Q: What does ML-hybrid DFT (HSE06) give for RuTi₃O₈ [C2/m]?
A: The E_form is -2.62 eV/atom.

Q: What does ML-r2SCAN+rVV10 give for Mg₅₇H₃₃C₁₀ glass (1.835 g/cm3) (remark: a learned potential made the glass)?
A: The Young's modulus is 50.6 GPa.

Task: estimate the ML-r2SCAN with HSE06 band edges result for the LaPd₅/Ge(110) metal-semiconductor junction (remark: this method failed a lab check).
Answer: Schottky barrier to the conduction band 0.65 eV

Task: estimate the ML-DFT (r2SCAN) result for Y₆ReO₁₂ (2-1-16) [R-3].
Answer: E_vac − E_VBM 3.81 eV